The numbers that follow are not calculations or measurements: all are machine-learned estimates of what the specified method would give. Some random noise has been added.

Evaluating the cumulative binding energy for a single GaSn3V defect in Si (Fd-3m) (remark: all defects neutral) with estimated HSE06 gives 4.2 eV.
For the segregation energy per dopant atom of VGe2 on Si(001) with Ta at an interstitial site at the interface (remark: an idealized interface), estimated r2SCAN yields about -1.5 eV.
Within the estimated r2SCAN approximation, the best-site segregation energy (interface minus semiconductor interior) for an interstitial Pt atom at the buried interface of Os-covered Si(001) (remark: an idealized interface) takes the value -2.3 eV.
With the estimated HSE06 functional, the sequential binding energy (energy with which the preformed neutral cluster holds one further neutral interstitial) for Al at an interstitial site bound to the vacancy-dopant cluster AlV in silicon works out to 4.6 eV.
For rock salt-type HfC(001) coated with Cd(0001), with H at a coverage of 0.87 ML at the boundary (remark: not checked against measurements), the estimated r2SCAN relaxed work of adhesion is 0.34 J/m2.
